Machine-learning estimates, not calculations

crystal & case & theory & energy released by the reaction Hf_Ga(+1) + Be_i(+2) + 2 e⁻ → Hf_Ga–Be_i(+1) [eV] \\
\hline
α-GaN & Hf on Ga's site next to interstitial Be & estimated HSE06 & -0.18 \\